Task: estimate the ML-DFT-r2SCAN result for Rh₄Be₃Mn₂₁La₈ (space group No. 51).
Answer: elastic constant C66 43.0 GPa

Task: estimate the ML-r2SCAN+rVV10 result for Ra6Se5F (space group C2/m).
Answer: elastic constant C66 19.3 GPa